Estimates only: a machine-learned model predicted what each named method would give, and no value below is a calculation or measurement. Some random noise has been added.

The ML-estimated r2SCAN value of the solute segregation energy (energy with the dopant at its preferred interface site less that with it in the semiconductor) for an interface between NbRh3 (relaxed from COD 1539040) and Si(001) containing substitutional Ge on the Si site (remark: an idealized interface) is 0.14 eV.
In the case of Co at an interstitial site directly beside substitutional P on the Ge site in SiGe (F-43m) (remark: all defects neutral), the pairwise binding energy from ML-estimated HSE06 is 0.63 eV.
ML-estimated HSE06 puts the defect-pair binding energy for the Li interstitial immediately neighbouring the Cu interstitial in HfO2 (Pca21) (remark: all defects neutral) at about 0.6 eV.
The ML-estimated r2SCAN number for the minimum segregation energy (interface minus semiconductor interior, at the most favourable site) of the Y5Ge3 (Mn5Si3 type)/Si(001) interface with substitutional As (remark: an idealized interface) is about -1.15 eV.
With exchange and correlation described by ML-estimated r2SCAN+rVV10, the interfacial work of separation (both surfaces relaxed, impurity retained by the one that binds it more strongly) for the Cu(111)/MgF2(110) (rutile structure) interface with C at a coverage of 0.55 ML (remark: this method failed a lab check: a work of adhesion's change between two substrates) is 0.6 J/m2.
ML-estimated HSE06 predicts the capture energy (drop in energy on adding one neutral interstitial to the neutral cluster) for the Ni interstitial held at a monovacancy with four In substituted in its first shell in germanium to be 1.12 eV.
For the neutral complex binding energy for SiGe, ordered as zinc blende (the real alloy is random) with substitutional vanadium on the Si site sitting right next to substitutional Nb on the Si site, the ML-estimated HSE06 value is 0.3 eV.
The ML-estimated HSE06 number for the association energy (energy released on pairing, with all species neutral) of germanium with H occupying one Ge site sitting right next to Ta occupying one Ge site is about 2.7 eV.
The value we adopt for the ML-estimated r2SCAN interfacial segregation energy (energy at the preferred interface site, taking the semiconductor interior as zero) of a single Mo interstitial at the interface that Si(001) forms with YGe (remark: an idealized interface) is -1.5 eV.
For a system consisting of one O atom in an interstitial position immediately neighbouring Sr at a site normally held by In in InGaZnO4 (P2/m), the ML-estimated HSE06 complex binding energy (sum of the two neutral formation energies minus that of the neutral pair) is about 0.2 eV.
Going by ML-estimated r2SCAN, the separation energy per unit area (after relaxation, impurity kept on the side that minimizes the energy) for CuZn(110)/Zr-ended 211 MAX-type Zr2SnC(0001) with B at an areal density of 13.3 nm^-2 between film and substrate (remark: not checked against measurements) should be about 3.43 J/m2.
For Mn at an interstitial site at the interface of Mo3Si on Si(111) (remark: an idealized interface), ML-estimated r2SCAN gives the interface segregation energy (lowest-energy interface site minus semiconductor bulk site) as about -1.1 eV.
Density functional theory with ML-estimated r2SCAN puts the segregation energy per atom (most stable interface position minus a position inside the semiconductor) for an interface between Mo2B and Si(001) containing the Li interstitial (remark: an idealized interface) at -0.58 eV.
Entry for one H atom in place of a host S atom in the first coordination shell of an extra W atom between lattice sites in bulk 2H-WS2: ML-estimated HSE06 pair dissociation energy (energy needed to split the neutral pair into isolated neutral defects) = about 1.9 eV.
For the binding energy (neutral pair relative to its separate neutral parts, positive if bound) of a pair of adjacent defects in ZnS comprising the Bi-on-Zn substitution and a single Mn atom replacing Zn, ML-estimated HSE06 yields about 1.60 eV.
Question: For a layer of Ni(111) on a substrate of Si3N4(0001) (β-silicon nitride structure) with 8.0e14 atoms/cm² of O sandwiched between them (remark: this method failed its lab check), what is the work of separation after relaxation in ML-estimated r2SCAN+rVV10? Answer: 1.9 J/m².
Within the ML-estimated r2SCAN+rVV10 approximation, the relaxed adhesion energy (work per area to split the interface, minimized over which surface keeps the impurity) for the Ce(001)/Zr-ended aluminium diboride-type ZrB2(0001) interface with 7.7 B atoms per square nanometre (remark: this method has passed no lab check, and failed one on pairs that react) takes the value 3.5 J/m².
Within the ML-estimated HSE06 approximation, the pairwise binding energy for the Li-on-Ge substitution adjacent to substitutional Nb on the Ge site in germanium (remark: all defects neutral) takes the value about 2.5 eV.
